Estimates from a network trained on simulations for possibly hypothetical materials (not first-principles results)

ML-r²SCAN+rVV10 run on non-crystalline gallium aluminum oxide (Ga₀.₅₄Al₀.₄₆O₁.₅) (remark: a learned potential made the glass) finished: formation energy = -2.55 eV/atom
ML-r²SCAN+rVV10 run on non-crystalline SiBCN (atomic ratio Si:B:C:N = 8:9:77:6, mass density 3.133 g cm⁻³) (remark: a learned potential made the glass) finished: formation energy = 0.47 eV/atom
ML-r²SCAN+rVV10 run on amorphous Sn37Ga34In29 oxide (remark: a learned potential made the glass) finished: formation energy = -1.84 eV/atom
ML-r²SCAN+rVV10 run on amorphous Ge28Sb15As16Se41 (remark: a learned potential made the glass) finished: formation energy = -0.07 eV/atom
ML-r²SCAN+rVV10 run on non-crystalline Ge–Sb–Te–S (25 at.% Ge, 6 at.% Sb, 28 at.% Te and 41 at.% S) (remark: a learned potential made the glass) finished: formation energy = -0.14 eV/atom
ML-r²SCAN+rVV10 run on non-crystalline P–Te–S (46 at.% P, 25 at.% Te and 29 at.% S) (remark: a learned potential made the glass) finished: formation energy = 0.03 eV/atom
ML-r²SCAN+rVV10 run on non-crystalline TiNbOx (Ti:Nb = 58:42) (remark: a learned potential made the glass) finished: formation energy = -3.09 eV/atom
ML-r²SCAN+rVV10 run on amorphous Y38Co35Si27 oxide (remark: a learned potential made the glass) finished: formation energy = -3.03 eV/atom
ML-r²SCAN+rVV10 run on non-crystalline gallium indium aluminum oxide (Ga₀.₆₇In₀.₂₅Al₀.₀₈O₁.₅) (remark: a learned potential made the glass) finished: formation energy = -2.04 eV/atom
ML-r²SCAN+rVV10 run on non-crystalline Ge–Sb–Te–S (28 at.% Ge, 31 at.% Sb, 20 at.% Te and 21 at.% S) (remark: a learned potential made the glass) finished: formation energy = -0.01 eV/atom
ML-r²SCAN+rVV10 run on non-crystalline Ag–Sn–Te (31 at.% Ag, 16 at.% Sn and 53 at.% Te) (remark: a learned potential made the glass) finished: formation energy = -0.02 eV/atom
ML-r²SCAN+rVV10 run on non-crystalline InSnBaOx (In:Sn:Ba = 51:29:20) (remark: a learned potential made the glass) finished: formation energy = -1.97 eV/atom